A fitted model's guesses for materials that may not exist (not first-principles results)

When Ba6PdZn2 (P-62m, no. 189) is calculated with ML-DFT (r2SCAN), the estimated band gap is 0.00 eV.

When MgPd6V2 (Fmmm, no. 69) is calculated with ML-DFT (r2SCAN), the estimated band gap is 0.00 eV.